{"formula": "glassy Si0.8Al0.2O1.9", "xc": "ML-HSE06 hybrid DFT", "remark": "a learned potential made the glass", "predicted gap with tail states [eV]": 6.10}
{"formula": "CuZn (110) on a β-silicon nitride-type Si3N4 (10−10) substrate", "xc": "ML-r2SCAN+rVV10", "remark": "this method failed a lab check", "work of separation [J/m²]": 1.91}